Predictions of a model fitted to DFT for materials that may not exist (not first-principles results):

Al₇Ni₄O₁₆Sc (P4₁22) / ML-r2SCAN+U and PBEsol+U / static ε_r: 9
As₂KLiSn (C2/m) / ML-r2SCAN and r2SCAN+rVV10 / static ε_r: 13
BaGeN₂O₂Ti (Cm) / ML-PBE0 / static ε_r: 19
Co₂InSbTh₂ (I4̄2d) / ML-DFT-r2SCAN / static ε_r: 35
CdMgSe₂ (R3m) / ML-r2SCAN and r2SCAN+rVV10 / static ε_r: 8
Ruddlesden-Popper Al₂Ho₂O₇Sr / ML-DFT-r2SCAN / static ε_r: 22
HgMg₂S₃ (Cmc2₁) / ML-r2SCANh / static ε_r: 9
NaClO₂·3H₂O (P1̄) / ML-r2SCAN+rVV10 / static ε_r: 4.5